## Au(111) on rhombohedral perovskite-structured LaAlO3(10−10)
ML-r²SCAN+rVV10 results
remark: this method failed a lab check
work of separation: 0.73 J/m²

## (100) tetragonal Ba2Ca2MgS5 surface (P4bm)
ML-RPBE results
adsorption energy of H by RPBE: 1.02 eV

## trigonal Pr4Mg3Ga2Ni3O18 (P3m1)
ML-r²SCAN results
electron effective mass: 1.09 m_e

## EuThSi2O7 (C2), (110) surface, from the bulk band edges
ML-HSE06 results
ionization potential: 3.95 eV

## K4Ge3Si16B4 (P-43n)
ML-r²SCAN results
static dielectric constant: 14.8

## (100) orthorhombic BaPtCd2 surface (Cmcm)
ML-r²SCAN results
surface energy: 0.76 J/m2

## RbAuH2 (I4/mcm), H and Au on each other's sites, charge: 0
ML-r²SCAN results
energy to exchange two nearby atoms: 1.89 eV

## tetragonal Tl2Be2SnSe5 (I-4m2)
ML-r²SCAN+rVV10 results
estimated band gap: 0.71 eV